# Learned estimates of DFT results for possibly hypothetical materials

According to ML-r²SCAN, Ba[B(OH)4]Cl [P4/n] has a transverse sound velocity of 2.73 km s⁻¹.
At the ML-r²SCAN level, GePtZn [Pm] shows a transverse sound velocity of 1.86 km s⁻¹.
At the ML-r²SCAN level, Ta10Ga2Fe3Ge3 [R-3] shows a transverse sound velocity of 2.72 km s⁻¹.
According to ML-r²SCAN, Ca2PdGe8 [P4/mmm] has a transverse sound velocity of 2.15 km s⁻¹.
At the ML-r2SCAN+U level, MnAs5O12 [P1] shows a transverse sound velocity of 2.66 km s⁻¹.
At the ML-r²SCAN level, TmRu2SiC [Cmcm] shows a transverse sound velocity of 2.94 km s⁻¹.
At the ML-r²SCAN level, Ti4MgPd [P4/mmm] shows a transverse sound velocity of 3.10 km s⁻¹.
At the ML-r²SCAN level, Al3Ti4Ta2NbO20 [C2/m] shows a transverse sound velocity of 4.46 km s⁻¹.
According to ML-r²SCAN, Tl(TcO3)(OH) [P-1] has a transverse sound velocity of 1.20 km s⁻¹.
According to ML-r²SCAN, Zr3Ir [Pm-3n] has a transverse sound velocity of 1.51 km s⁻¹.
At the ML-r2SCAN+rVV10 level, Mg2P2H9OF5 [P-1] shows a transverse sound velocity of 2.69 km s⁻¹.
According to ML-r²SCAN, Ta2Zn14Cr5Fe2 [R-3m] has a transverse sound velocity of 2.85 km s⁻¹.
At the ML-r²SCAN level, Y5Fe4Ag [P4/mmm] shows a transverse sound velocity of 2.07 km s⁻¹.
At the ML-r2SCAN+rVV10 level, LaScSe3 [P1] shows a transverse sound velocity of 2.35 km s⁻¹.
At the ML-r²SCAN level, LaY2MgSn [P422] shows a transverse sound velocity of 2.30 km s⁻¹.
At the ML-r2SCAN+rVV10 level, MnIn2TeSe3 [P1] shows a transverse sound velocity of 1.69 km s⁻¹.
At the ML-r²SCAN level, TlCr4Ag2BiS10 [P2_1] shows a transverse sound velocity of 2.21 km s⁻¹.
At the ML-r²SCAN level, Ba10CaIn4B2Pt6 [I4/mmm] shows a transverse sound velocity of 1.40 km s⁻¹.
According to ML-r²SCAN, Ba4Co2Pd5 [P2/m] has a transverse sound velocity of 1.64 km s⁻¹.
According to ML-r²SCAN, MgV2Ti [P4/mmm] has a transverse sound velocity of 3.52 km s⁻¹.
At the ML-r2SCAN+U level, CaFeRhO4 [P4_122] shows a transverse sound velocity of 2.94 km s⁻¹.
According to ML-r²SCAN, CaLa5N6 [C2/m] has a transverse sound velocity of 2.91 km s⁻¹.
According to ML-r2SCAN+rVV10, Hf3P2S3 [P2_1/m] has a transverse sound velocity of 2.62 km s⁻¹.
At the ML-r²SCAN level, Zr3Nb4V3Mo8 [Pm] shows a transverse sound velocity of 2.54 km s⁻¹.
According to ML-r²SCAN, YGa2Zn2 [I4/mmm] has a transverse sound velocity of 2.83 km s⁻¹.
According to ML-r²SCAN, CaSm3Ni10B8 [P1] has a transverse sound velocity of 3.07 km s⁻¹.
According to ML-r²SCAN, Sr2Ga4Ir3Rh [I4mm] has a transverse sound velocity of 2.00 km s⁻¹.
At the ML-r²SCAN level, Ti3Al5 [Pmmm] shows a transverse sound velocity of 4.84 km s⁻¹.
At the ML-r2SCAN+U level, Ca2MnSeS6 [P2_1/c] shows a transverse sound velocity of 2.98 km s⁻¹.
According to ML-r²SCAN, Ba2Sm3Mn12Al26Ag2 [P-3m1] has a transverse sound velocity of 3.43 km s⁻¹.
At the ML-r²SCAN level, YSc3Cu4 [P4/mmm] shows a transverse sound velocity of 2.70 km s⁻¹.
At the ML-r²SCAN level, PuPO4 monazite shows a transverse sound velocity of 2.76 km s⁻¹.